These calculated values have been blurred a little, so none is exact

When Si interstitial migration in cadmium telluride (CdTe) in F-43m (zinc-blende, doubly positive) is calculated with approximate HSE, the migration barrier (in all three dimensions) is 0.91 eV.
We ran approximate r²SCAN on Zn migration by the interstitial mechanism in GaN in P63mc (wurtzite, charge +2) and found that its migration barrier (within the (0 0 1) plane) is 1.25 eV.
We ran approximate r²SCAN on diffusion of Pt-site Co via Pt vacancies in Pt in Fm-3m (fcc) (remark: In r2SCAN the guest polarises the host, so that the supercell has 24 Bohr magnetons at the lowest form, and 20 at the saddle; The program warned of saddle_point at the lowest form or on the highest hop, so an electronic state may not be the lowest) and found that its migration barrier (in all three dimensions) is 1.16 eV.
When diffusion of P-site As via P vacancies in gallium phosphide (GaP) in F-43m (zinc-blende, singly negative) is calculated with approximate r²SCAN, the migration barrier (in all three dimensions) is 2.69 eV.
We ran approximate r²SCAN on Ru interstitial migration in indium phosphide (InP) in F-43m (zinc-blende, net charge 0, unpaired electrons: 2) and found that its migration barrier (in all three dimensions) is 0.56 eV.
We ran approximate r²SCAN on Fe interstitial migration in scandium oxide (Sc2O3) in Ia-3 (bixbyite, triply positive, unpaired electrons: 5) and found that its migration barrier (in all three dimensions) is 1.33 eV.
We ran approximate HSE on N migration by the vacancy mechanism in Si in Fd-3m (diamond-cubic, on Si's site, paired with a vacancy of Si, charge -1, unpaired electrons: 2) and found that its migration barrier (in all three dimensions) is 3.25 eV.
We ran approximate r²SCAN on diffusion of O-site C via O vacancies in lanthanum oxide (La2O3) in P-3m1 (hexagonal, net charge 0) and found that its migration barrier (within the (0 0 1) plane) is 0.9 eV.
When diffusion of O-site Cl via O vacancies in yttrium aluminum oxide (Y3Al5O12) in Ia-3d (garnet, singly positive) is calculated with approximate HSE (remark: At the highest saddle the closed shell isn't the lowest electronic state), the migration barrier (in all three dimensions) is 4.24 eV.
When diffusion of Ti-site Hf via Ti vacancies in titanium oxide (TiO2) in I4_1/amd (anatase, net charge -4) is calculated with approximate r²SCAN (remark: The r2SCAN search in 216 sites also met a path whose top is at only about 2.3 eV), the migration barrier (within the (1 0 -1) plane) is 2.64 eV.
We ran approximate HSE on Au interstitial migration in indium oxide (In2O3) in Ia-3 (bixbyite, singly positive) and found that its migration barrier (in all three dimensions) is 0.82 eV.
When Mg interstitial migration in hafnium oxide (HfO2) in Pca2_1 (polar orthorhombic, doubly positive) is calculated with approximate r²SCAN, the migration barrier (along [0 0 1]) is 1.98 eV.
We ran approximate r²SCAN on diffusion of Ni-site Ge via Ni vacancies in Ni in Fm-3m (fcc) and found that its migration barrier (in all three dimensions) is 1.33 eV.
We ran approximate r²SCAN on B interstitial migration in Cu in Fm-3m (fcc) and found that its migration barrier (in all three dimensions) is 0.43 eV.
We ran approximate r²SCAN on Mg interstitial migration in BN in P6_3/mmc (hexagonal, doubly positive) and found that its migration barrier (within the (0 0 1) plane) is 1.11 eV.
We ran approximate r²SCAN on diffusion of Y-site Zr via Y vacancies in yttrium oxide (Y2O3) in Ia-3 (bixbyite, doubly negative) and found that its migration barrier (in all three dimensions) is 3.11 eV.
We ran approximate r²SCAN on H migration by the interstitial mechanism in AlAs in F-43m (zinc-blende, charge -1) and found that its migration barrier (in all three dimensions) is 1.57 eV.
When Ca interstitial migration in zinc selenide (ZnSe) in F-43m (zinc-blende, doubly positive) is calculated with approximate HSE, the migration barrier (in all three dimensions) is 1.26 eV.
When Br interstitial migration in aluminum oxide (Al2O3) in C2/m (θ-phase, singly negative) is calculated with approximate HSE (remark: In r2SCAN a form with the displaced host atom further from the guest, or the host further rearranged, lies up to 0.5 eV below the lowest compact form), the migration barrier (along [0 1 0]) is 1.65 eV.
When N migration by the vacancy mechanism in WSe2 in P63/mmc (bulk 2H, on Se's site, paired with a vacancy of Se, charge -1) is calculated with approximate r²SCAN, the migration barrier (within the (0 0 1) plane) is 2.75 eV.
When Zr migration by the vacancy mechanism in GaAs in F-43m (zinc-blende, on Ga's site, paired with a vacancy of Ga, charge -2) is calculated with approximate r²SCAN, the migration barrier (in all three dimensions) is 1.82 eV.
We ran approximate HSE on Si migration by the interstitial mechanism in BeO in P63mc (wurtzite, charge +4) (remark: In r2SCAN another form that isn't compact lies up to 0.5 eV below the one that the barrier counts from) and found that its migration barrier (within the (0 0 1) plane) is 2.3 eV.
When diffusion of O-site C via O vacancies in strontium titanium oxide (SrTiO3) in I4/mcm (tetragonal, net charge 0) is calculated with approximate r²SCAN, the migration barrier (in all three dimensions) is 1.7 eV.
When Sb migration by the interstitial mechanism in YOF in R-3m (rhombohedral, charge -1) is calculated with approximate r²SCAN (remark: In r2SCAN the search met a form with two or more host atoms on other elements' sites, 1.8 eV under the path's top), the migration barrier (within the (0 0 1) plane) is 1.6 eV.